Surrogate-model predictions

Cmcm TiSi2(010) on Fm-3m TbAs(100)
functional: ML-estimated r²SCAN+rVV10
work of separation: 1.85 J/m²

cubic ThN(100) on pyrochlore Ca2Ta2O7(100)
functional: ML-estimated r²SCAN+rVV10
remark: this method failed a lab check: work of separation
work of separation: 1.65 J/m²

Zr(0001) coating on LiCl(001)
functional: ML-estimated r²SCAN+rVV10
remark: this method failed a lab check: a work of adhesion's change between two substrates
work of separation: 0.52 J/m²

Pm-3m ThRh3(100) on Cmcm AgCuS(001)
functional: ML-estimated r²SCAN+rVV10
remark: this method failed a lab check: work of separation
work of separation: 3.2 J/m²

Fe(110) coating on La2SiO5(100)
functional: ML-estimated r²SCAN+rVV10
remark: this method failed a lab check: a work of adhesion's change between two substrates
work of separation: 1.2 J/m²

Ca(001) coating on V-terminated VB2(0001)
functional: ML-estimated r²SCAN+rVV10
remark: this method has passed no lab check, and failed one on pairs that react
work of separation: 1.95 J/m²

monoclinic ZrTe3(001) on α-Ta(100)
functional: ML-estimated r²SCAN+rVV10
work of separation: 2.6 J/m²

Pm-3m PrCd(111) on Pbcm PbO(100)
functional: ML-estimated r²SCAN+rVV10
remark: this method failed a lab check: work of separation
work of separation: 0.98 J/m²

orthorhombic ScGe(010) on ZrSi2-type HfGe2(021)
functional: ML-estimated r²SCAN+rVV10
work of separation: 1.84 J/m²

tetragonal WB(001) on orthorhombic Pd3S(111)
functional: ML-estimated r²SCAN+rVV10
work of separation: 3.67 J/m²

hexagonal MnAs(10-10) on cubic YZn(100)
functional: ML-estimated r²SCAN+rVV10
work of separation: 2.53 J/m²

Rh(111) on V-ended V3Si(001) (A15 structure)
functional: ML-estimated r²SCAN+rVV10
remark: this method has passed no lab check, and failed one on pairs that react
work of separation: 5.03 J/m²